Calculated results with some random noise added

formula	space group	system	method	remark	result
zinc-blende Si0.5Ge0.5	-	vacancy–arsenic defect pair (V_Ge–As_Si), compositionally ordered alloy	approximate DFT-HSE06	As_Si–v_Ge(+1) can rearrange into a lower defect; As_Si–v_Ge(0) can rearrange into a lower defect; at or just beyond a band edge in HSE06	transition level above valence band (+1/0) 0.72 eV
ordered Hf0.5Zr0.5O2	Pc	lanthanum–carbon defect pair (La_Zr–C_O), compositionally ordered alloy	approximate DFT-HSE06	-	transition level above valence band (0/-1) 3.44 eV
fluorite calcium fluoride	-	fluorine–lanthanum defect pair (F_i–La_Ca)	approximate DFT-HSE06	the host may rearrange around La_Ca–F_i(-1)	transition level above valence band (0/-1) 9.27 eV
o-hafnium dioxide	Pca2_1	zirconium–titanium defect pair (Zr_Hf–Ti_Hf)	approximate DFT-HSE06	-	transition level above valence band (+1/0) 0.44 eV
wurtzite aluminum nitride	P6_3mc	silicon–sulfur defect pair (Si_Al–S_N)	approximate DFT-HSE06	at or just beyond a band edge in HSE06	transition level above valence band (0/-2) 6.07 eV
h-BN	P63/mmc	B on N's site next to B on N's site	approximate DFT-HSE06	-	transition level above valence band (+1/0) 0.64 eV
carbon (C)	Fd-3m	hydrogen–aluminum defect pair (H_i–Al_C)	approximate DFT-HSE06	-	transition level above valence band (0/-1) 5.06 eV
α-Al2O3	R-3c	La on Al's site next to Y on Al's site	approximate DFT-HSE06	-	transition level above valence band (0/-1) 8.06 eV
β-silicon nitride	-	titanium–phosphorus defect pair (Ti_Si–P_Si)	approximate DFT-HSE06	-	transition level above valence band (0/-2) 4.5 eV
4H-silicon carbide	-	boron–arsenic defect pair (B_C–As_Si)	approximate DFT-HSE06	-	transition level above valence band (+1/0) -0.28 eV
bixbyite indium sesquioxide	Ia-3	tin–magnesium defect pair (Sn_In–Mg_In)	approximate DFT-HSE06	-	transition level above valence band (+1/0) 0.94 eV
cubic scandium(III) oxide	Ia-3	hydrogen–magnesium defect pair (H_i–Mg_Sc)	approximate DFT-HSE06	-	transition level above valence band (+1/0) -0.01 eV